Compound & Space group & System & Theory & Electron work function [eV] \\
\hline
Sc3Si2B4 & P-62m & (11-21) surface & ML-DFT (r2SCAN) & 3.89 \\
SrNbS3 & Im-3m & (211)-oriented surface & ML-DFT (r2SCAN) & 4.63 \\